According to ML-HSE06 + SOC, the Ga0.5625In0.4375As/Hg0.1875Zn0.375Mg0.4375S interface (substrate: InP(001)) (remark: this method failed a lab check) has a valence band lineup (In0.4375Ga0.5625As measured from Hg0.1875Zn0.375Mg0.4375S) of 1.4 eV.
At the ML-r²SCAN level, CsCuRhF6 in Imma shows a CBM effective mass of 8 m_0.
At the ML-r²SCAN level, Zn4TeSe3 in R3m (temperature: 300) shows a r2SCAN-BTE orientationally averaged lattice thermal conductivity at room temperature in the isotopically pure limit of 13 W/(m·K).
According to ML-r²SCAN, the (31-1) surface of Mg(TlF4)F in C2/c (from the bulk band edges) has an E_vac − E_VBM of 9.8 eV.
At the ML-HSE06 level, CsBrO3 in R-3m shows an estimated band gap of 5.8 eV.
According to ML-HSE06, Re5Se4O2F9 in C2/m has an estimated band gap of 1.8 eV.
According to ML-RPBE, Y2Se3 (010) in Fddd has a RPBE Ead(OH) of 0.3 eV.
At the ML-r²SCAN level, ZrNi2Ga on GaAs(001) shows an energy per unit interface area of 0.4 J/m².